Estimates from a network trained on simulations for possibly hypothetical materials (not calculations):

With ML-r2SCAN with HSE06 band edges, we obtain for the LaS/3C-SiC(110) metal-semiconductor junction (remark: this method failed a lab check) an electron barrier of 0.8 eV.
With ML-r2SCAN with HSE06 band edges, we obtain for the Pd2Ga/AlN(10-10) metal-semiconductor junction (remark: this method failed a lab check) an electron barrier of 3.1 eV.
Calculations on the Mo/AlN(000-1) metal-semiconductor junction with ML-r2SCAN with HSE06 band edges (remark: this method failed a lab check) yield an electron barrier of 2.5 eV.
With ML-r2SCAN with HSE06 band edges, we obtain for the Zr2Si/InGaAs2(110) metal-semiconductor junction (remark: this method failed a lab check) an electron barrier of -0.1 eV.
Calculations on the Nb3Ir/In2AsP(001) metal-semiconductor junction with ML-r2SCAN with HSE06 band edges (remark: this method failed a lab check) yield an electron barrier of 0.0 eV.
Calculations on the LaRh2/SiGe(110) metal-semiconductor junction with ML-r2SCAN with HSE06 band edges (remark: this method failed a lab check) yield an electron barrier of 0.7 eV.
With ML-r2SCAN with HSE06 band edges, we obtain for Hf2Pd on InAs(110) (remark: this method failed a lab check) an electron barrier of -0.5 eV.
With ML-r2SCAN with HSE06 band edges, we obtain for the HfIr3/GaSb(001) metal-semiconductor junction (remark: this method failed a lab check) an electron barrier of 0.4 eV.
Calculations on the Nb3Ir/GaN(000-1) metal-semiconductor junction with ML-r2SCAN with HSE06 band edges (remark: this method failed a lab check) yield an electron barrier of 0.9 eV.
With ML-r2SCAN with HSE06 band edges, we obtain for PdSi on c-BN(110) (remark: this method failed a lab check) an electron barrier of 2.6 eV.
Calculations on the TiAl/AlGaN2(000-1) metal-semiconductor junction with ML-r2SCAN with HSE06 band edges (remark: this method failed a lab check) yield an electron barrier of 1.1 eV.
Calculations on the HfH2/GaP(001) metal-semiconductor junction with ML-r2SCAN with HSE06 band edges (remark: this method failed a lab check) yield an electron barrier of 1.0 eV.
With ML-r2SCAN with HSE06 band edges, we obtain for the Ni/c-BN(110) metal-semiconductor junction (remark: this method failed a lab check) an electron barrier of 3.1 eV.
With ML-r2SCAN with HSE06 band edges, we obtain for the Nb3Os/diamond(001) metal-semiconductor junction (remark: this method failed a lab check) an electron barrier of 4.0 eV.
Calculations on Li on β-Ga2O3(100) with ML-r2SCAN with HSE06 band edges (remark: this method failed a lab check) yield an electron barrier of -0.2 eV.
With ML-r2SCAN with HSE06 band edges, we obtain for the TaAl3/O-terminated diamond(110) metal-semiconductor junction (remark: this method failed a lab check) an electron barrier of 3.1 eV.
Calculations on the ScNi/Ga2AsSb(110) metal-semiconductor junction with ML-r2SCAN with HSE06 band edges (remark: this method failed a lab check) yield an electron barrier of -0.1 eV.
Calculations on the PtSb/BP(001) metal-semiconductor junction with ML-r2SCAN with HSE06 band edges (remark: this method failed a lab check) yield an electron barrier of 1.3 eV.
Calculations on the ScPd/AlN(10-10) metal-semiconductor junction with ML-r2SCAN with HSE06 band edges (remark: this method failed a lab check) yield an electron barrier of 2.5 eV.
With ML-r2SCAN with HSE06 band edges, we obtain for TiZn2 on Ga2AsSb(110) (remark: this method failed a lab check) an electron barrier of 0.0 eV.
With ML-r2SCAN with HSE06 band edges, we obtain for the La2Sb/GaN(10-10) metal-semiconductor junction (remark: this method failed a lab check) an electron barrier of 0.8 eV.
With ML-r2SCAN with HSE06 band edges, we obtain for the V3Ir/4H-SiC(000-1) metal-semiconductor junction (remark: this method failed a lab check) an electron barrier of 1.4 eV.
Calculations on the WB2/AlGaAs2(001) metal-semiconductor junction with ML-r2SCAN with HSE06 band edges (remark: this method failed a lab check) yield an electron barrier of 0.8 eV.
Calculations on the PtSn4/β-Ga2O3(100) metal-semiconductor junction with ML-r2SCAN with HSE06 band edges (remark: this method failed a lab check) yield an electron barrier of 0.7 eV.
With ML-r2SCAN with HSE06 band edges, we obtain for Ta2Si on GaAs(001) (remark: this method failed a lab check) an electron barrier of 0.6 eV.
Calculations on the LaH2/GaN(000-1) metal-semiconductor junction with ML-r2SCAN with HSE06 band edges (remark: this method failed a lab check) yield an electron barrier of 1.0 eV.
With ML-r2SCAN with HSE06 band edges, we obtain for the Nb6C5/ZnO(000-1) metal-semiconductor junction (remark: this method failed a lab check) an electron barrier of 0.1 eV.
With ML-r2SCAN with HSE06 band edges, we obtain for the PdSi/AlN(0001) metal-semiconductor junction (remark: this method failed a lab check) an electron barrier of 2.7 eV.
With ML-r2SCAN with HSE06 band edges, we obtain for the ZrSi/GaN(10-10) metal-semiconductor junction (remark: this method failed a lab check) an electron barrier of 0.8 eV.
With ML-r2SCAN with HSE06 band edges, we obtain for CoSi on AlN(0001) (remark: this method failed a lab check) an electron barrier of 2.5 eV.
Calculations on the MoSi2/diamond(001) metal-semiconductor junction with ML-r2SCAN with HSE06 band edges (remark: this method failed a lab check) yield an electron barrier of 4.5 eV.
Calculations on the Ni2B/AlGaN2(10-10) metal-semiconductor junction with ML-r2SCAN with HSE06 band edges (remark: this method failed a lab check) yield an electron barrier of 1.8 eV.